Machine-learning estimates, not calculations

film of hexagonal Sr(0001) on tetragonal Cr<sub>5</sub>B<sub>3</sub>(112)
functional: ML-estimated r2SCAN+rVV10
work of separation: 2.5 J/m2

film of tetragonal TaAs(103) on rhombohedral RbHoSe<sub>2</sub>(10-14)
functional: ML-estimated r2SCAN+rVV10
remark: this method failed a lab check: work of separation
work of separation: 0.45 J/m2

film of A15 Cr<sub>3</sub>Si(111) on hexagonal Ti<sub>2</sub>AlC(0001)
functional: ML-estimated r2SCAN+rVV10
work of separation: 5.1 J/m2

NbC(110)/Rh(111) interface
functional: ML-estimated r2SCAN+rVV10
remark: this method has passed no lab check, and failed one on pairs that react
work of separation: 4.91 J/m2

Pbam Bi2Al4O9(001) on I-42m Ag2ZnSnS4(001)
functional: ML-estimated r2SCAN+rVV10
work of separation: 0.59 J/m2

film of bcc V(100) on tetragonal RbN<sub>3</sub>(100)
functional: ML-estimated r2SCAN+rVV10
remark: this method failed a lab check: work of separation
work of separation: 1.01 J/m2

film of orthorhombic Cr<sub>3</sub>C<sub>2</sub>(001) on tetragonal AlGaAs<sub>2</sub>(112) [zincblende (110)]
functional: ML-estimated r2SCAN+rVV10
remark: this method failed a lab check: work of separation
work of separation: 2.78 J/m2

film of cubic LaZn(111) on monoclinic Pt<sub>5</sub>Se<sub>4</sub>(001)
functional: ML-estimated r2SCAN+rVV10
work of separation: 2.34 J/m2

film of hexagonal Be(0001) on cubic HfC(100)
functional: ML-estimated r2SCAN+rVV10
work of separation: 2.08 J/m2

film of cubic FeNi<sub>3</sub>(100) on hexagonal Ho(10-11)
functional: ML-estimated r2SCAN+rVV10
work of separation: 3.82 J/m2

film of hexagonal Sr(10-11) on hexagonal PtSb(10-10)
functional: ML-estimated r2SCAN+rVV10
work of separation: 2.04 J/m2

film of hexagonal WN(0001) on monoclinic YTaO<sub>4</sub>(001)
functional: ML-estimated r2SCAN+rVV10
remark: this method failed a lab check: work of separation
work of separation: 2.36 J/m2